Surrogate-model predictions

When TmAu(111) [Pm-3m] covered by LaRh(010) [Cmcm] is calculated with estimated r²SCAN+rVV10, the W_sep is 2.1 J/m2.
When W(110) on PbWO4(001) (scheelite structure) is calculated with estimated r²SCAN+rVV10 (remark: this method failed a lab check: a work of adhesion's change between two substrates), the W_sep is 1.4 J/m2.
When Yb(110) [Fm-3m] covered by Y5Si3(10-10) [P6_3/mcm] is calculated with estimated r²SCAN+rVV10, the W_sep is 1.7 J/m2.
We ran estimated r²SCAN+rVV10 on Cu3VSe4(100) [P-43m] covered by HoN(100) [Fm-3m] and found that its W_sep is 1.1 J/m2.
When VTc(110) [Pm-3m] covered by Sc3InN(110) [Pm-3m] is calculated with estimated r²SCAN+rVV10, the W_sep is 2.8 J/m2.
We ran estimated r²SCAN+rVV10 on Cmcm Pd3S(110) on Im-3m W(110) and found that its W_sep is 4.1 J/m2.
When P-3m1 TiSe2(0001) on R-3 CaSnF6(01-12) is calculated with estimated r²SCAN+rVV10 (remark: this method failed a lab check: work of separation), the W_sep is 0.1 J/m2.
When NaYS2(0001) [R-3m] covered by Ba2ZrS4(110) [I4/mmm] is calculated with estimated r²SCAN+rVV10, the W_sep is 0.3 J/m2.